Machine-learning estimates, not calculations

| Crystal | Symmetry | System | Theory | Remark | Result |
|---|---|---|---|---|---|
| Y2O3 | Ia-3 | interstitial Cl diffusion, bixbyite, charge -1 | ML-r2SCAN | - | migration barrier 1.62 eV |
| 4H-SiC | - | Pt in place of one C atom beside B at a C site | ML-estimated HSE06 | - | neutral binding energy 1.83 eV |
| orthorhombic Si2N2O | - | nearest-neighbour configuration of an interstitial Cr atom and interstitial H | estimated HSE06 | shallow levels aren't counted | +2/+1 thermodynamic level below the CBM 4.65 eV |
| diamond cubic Si | Fd-3m | Cr_i-Na_i complex | ML-predicted HSE06 | - | pair binding energy (Cr_i(0) + Na_i(+1) → Cr_i–Na_i(+1)) 0.3 eV |
| wurtzite ZnO | P63mc | Hf_Zn substitution paired with lithium in place of one zinc atom | surrogate HSE06 | - | energy released by the reaction Hf_Zn(+2) + Li_Zn(-1) → Hf_Zn–Li_Zn(+1) 1.11 eV |
| bixbyite In2O3 | Ia-3 | Ag on In's site next to Zn on In's site | ML-HSE06 | - | binding energy of the 0 complex 0.93 eV |
| Al2O3 | R-3c | Se migration by the vacancy mechanism, corundum, on O's site, paired with a vacancy of O, charge 0 | ML-estimated r2SCAN | - | migration energy 4.93 eV |
| rutile SnO2 | - | interstitial Li next to interstitial N | surrogate HSE06 | - | binding energy (attraction positive) for Li_i(+1) + N_i(-1) → Li_i–N_i(0) 1.17 eV |